# Machine-learning estimates (not simulated directly)

ML-DFT (r2SCAN) run on Lu2YC(3 1 1) (Fmmm) finished: surface energy = 1.2 J/m2
ML-r2SCAN+rVV10 with HSE06 band edges run on cubic FeRh(100) contact on orthorhombic Ca3VN3(010) (remark: this method failed a lab check) finished: electron barrier = 0.8 eV
ML-DFT (r2SCAN) run on non-crystalline SiTiOxNy (Si:Ti = 61:39, O:N = 64:36) (remark: a learned potential made the glass) finished: estimated gap with tail states = 1.9 eV
ML-DFT (r2SCAN) run on K2Zn2ZrS5 (Cmc21), neutral Zn vacancy, Zn-rich finished: formation energy = 3.0 eV
ML-r2SCAN+rVV10 run on Cd(0001) on top of Nb2C(01−11) (anti-CdI2 structure) (remark: this method failed a lab check) finished: work of separation = 2.1 J/m²
ML-r2SCAN+rVV10 run on KNaPaCl6 (P-31c) finished: hole mass = 48 m_e
ML-r2SCAN+rVV10 run on PSeS5 (P1) finished: electron effective mass = 1.7 m_e
an ML model of a dielectric-dependent hybrid with spin–orbit coupling run on junction between KSbO3 and LaYSe3, (001) orientation, at the in-plane lattice constant of SrTiO3 (remark: this method failed a lab check) finished: electron barrier from the first layer into the second = 3.6 eV
ML-r2SCAN, averaged at 300 K, over all directions run on Ba6Ho3As2PO18 (P-1) finished: mean hole mass = 7 mₑ
ML-DFT (r2SCAN) run on ZnRuNb2O8 (P-4m2) finished: estimated band gap = 0.4 eV
ML-r2SCAN+rVV10 run on Er4Ta3Ti3Br4N8 (P-62m) finished: formation energy = -1.7 eV/atom
ML-DFT (r2SCAN) run on Y3Ta deposited on a-HfO2 (remark: a learned potential made the glass; this method failed a lab check) finished: effective work function = 3.3 eV
ML-DFT (r2SCAN) run on Fe4Pd7Ga(1 0 2) (Pmmm) finished: surface energy = 1.7 J/m2
ML-DFT (r2SCAN) run on NiTi2Te4 (P3), (10-12) surface finished: surface energy = 0.3 J/m2
ML-r2SCAN+rVV10 with HSE06 band edges run on cubic LaP(100) covered by tetragonal AlInAs2(100) [zincblende (110)] finished: valence offset (film less substrate) = -0.3 eV
ML-DFT (r2SCAN) run on Ba3BIr2O9 (P63/mmc) finished: plasma frequency = 0.7 eV